Estimated by a model fitted to DFT

Calculations on HfC(100) (Fm-3m)/Sr4As2O(001) (I4/mmm) with ML-estimated r2SCAN+rVV10 (remark: this method failed a lab check: work of separation) yield a work per unit area to separate the interface into two free surfaces of 0.72 J/m^2.
Calculations on Ru(10-10) (P63/mmc)/MoTe2(0001) (P63/mmc) with ML-estimated r2SCAN+rVV10 (remark: this method failed a lab check: work of separation) yield a work per unit area to separate the interface into two free surfaces of 1.72 J/m^2.
Calculations on C2/m NbSb2(20-1) on Fd-3m ZrW2(110) with ML-estimated r2SCAN+rVV10 yield a work per unit area to separate the interface into two free surfaces of 3.33 J/m^2.
Calculations on Pd(110) (Fm-3m)/Ag(111) (Fm-3m) with ML-estimated r2SCAN+rVV10 yield a work per unit area to separate the interface into two free surfaces of 2.71 J/m^2.